Estimated by a model fitted to DFT

At the estimated r²SCAN+rVV10 level, the cubic LaH2(110)/cubic Cr(100) interface shows a work of separation of 1.41 J/m². According to estimated r²SCAN+rVV10, the orthorhombic Si2N2O(110)/orthorhombic SrCaSn(100) interface has a work of separation of 2.36 J/m². At the estimated r²SCAN+rVV10 level, the orthorhombic Ga(100)/orthorhombic LaRh(111) interface shows a work of separation of 2.3 J/m². According to estimated r²SCAN+rVV10, the hexagonal BeO(10-10)/tetragonal Ag2ZnSnS4(110) interface has a work of separation of 0.37 J/m². According to estimated r²SCAN+rVV10, Cmce BaSiN2(010) on Fm-3m NaI(110) has a work of separation of 0.37 J/m². At the estimated r²SCAN+rVV10 level, F-43m VFeSb(110) on I-42d CuAlTe2(110) shows a work of separation of 2.02 J/m². At the estimated r²SCAN+rVV10 level, the cubic CoAl(110)/cubic HoAuSn(110) interface (remark: this method failed a lab check: work of separation) shows a work of separation of 2.73 J/m². According to estimated r²SCAN+rVV10, the W(100) [Im-3m]/cubic V3Ge(100) interface has a work of separation of 5.44 J/m². At the estimated r²SCAN+rVV10 level, I-42m V3S(100) on P42/mnm IrO2(100) shows a work of separation of 4.93 J/m². According to estimated r²SCAN+rVV10, the cubic LaSe(100)/tetragonal SrTiN2(001) interface (remark: this method failed a lab check: work of separation) has a work of separation of 0.56 J/m². According to estimated r²SCAN+rVV10, the Rh(111)/V-ended SrVO3(001) interface (remark: this method has passed no lab check, and failed one on pairs that react) has a work of separation of 1.85 J/m². According to estimated r²SCAN+rVV10, P63/mmc Os(0001) on P-3m1 PtS2(0001) (remark: this method failed a lab check: work of separation) has a work of separation of 1.65 J/m². At the estimated r²SCAN+rVV10 level, the cubic HoMg(110)/cubic NbIr3(110) interface shows a work of separation of 4.64 J/m². At the estimated r²SCAN+rVV10 level, the Ir(111)/ZrO2-ended BaZrO3(001) interface (remark: this method failed a lab check: a work of adhesion's change between two substrates) shows a work of separation of 1.32 J/m². According to estimated r²SCAN+rVV10, the hexagonal YCo5(11-21)/cubic ScAuSn(110) interface (remark: this method failed a lab check: work of separation) has a work of separation of 3.04 J/m². At the estimated r²SCAN+rVV10 level, the orthorhombic Ag3AsS4(110)/orthorhombic AgCd2GaS4(110) interface shows a work of separation of 0.69 J/m².